Surrogate-model predictions (not first-principles results):

With ML-HSE06+SOC, we obtain for the interface of Ge with Ga0.5625Al0.4375As on GaAs(001) (remark: this method failed a lab check) a hole barrier from the first layer into the second of 0.85 eV.

With ML-r²SCAN, we obtain for hexagonal AlLaO3 (space group P-62c) (remark: without LO-TO splitting) a highest zone-center phonon of 797 cm-1.

Calculations on the (010) facet of orthorhombic MgFe2As2 (space group Pca2_1) (from the bulk band edges) with ML-r²SCAN yield an ionization potential of 4.20 eV.

With ML-r²SCAN, we obtain for tetragonal Zr3Ru5Si2 (space group P4/mbm) a shear modulus of 113 GPa.

Calculations on the (001) surface of RePt (space group Pmma) with ML-r²SCAN yield a surface energy of 2.31 J/m2.

With ML-HSE06, we obtain for a magnesium substitutional on aluminum (Mg_Al) in orthorhombic Sr3AlAs3 (space group Cmce) (remark: further charges may be stable) a transition level above valence band (0/-1) of 0.13 eV.

With ML-r²SCAN+rVV10 with HSE06 band edges, we obtain for CuZn (110)/SrO (110) an electron barrier of 1.69 eV.

With ML-r²SCAN with HSE06's shift, we obtain for glassy Al2O3-HfO2-Y2O3 (30.8 mol% Al2O3 and 23.1 mol% Y2O3, balance HfO2) (remark: a learned potential made the glass; this method failed a lab check) an estimated Tauc gap of 5.73 eV.

Calculations on H6S6NClO2 (space group R-3) with ML-HSE06 yield an estimated band gap of 3.80 eV.

With ML-HSE06, we obtain for a fluorine substitutional on sulfur (F_S) in monoclinic Sb2AsS2 (space group C2/m) (remark: further charges may be stable) a transition level above valence band (+1/0) of 0.64 eV.

With ML-DD-RSH-CAM, we obtain for Zr on Al's site in Cu2Al2TeSe3 (space group C2) (remark: further charges may be stable) a transition level above valence band (0/-1) of 2.26 eV.

Calculations on a phosphorus substitutional on oxygen (P_O) in rhombohedral HgCdO2 (space group R-3m) with ML-r²SCAN with HSE06 band edges (remark: further charges may be stable) yield a transition level above valence band (+1/0) of 1.36 eV.

Calculations on monoclinic La5O4F7 (space group C2) with ML-r²SCAN yield a bulk modulus of 106 GPa.

Calculations on Li2MnI4 (space group I-4) with ML-r²SCAN+rVV10 yield a shear modulus of 5.4 GPa.

Calculations on P63mc MoN(10-10) on F-43m TaRuSb(100) with ML-r²SCAN+rVV10 with HSE06 band edges (remark: this method failed a lab check) yield an electron barrier of 0.55 eV.

Calculations on Sr3Y2Ge3O12 garnet with ML-r²SCAN yield a static dielectric constant of 10.4.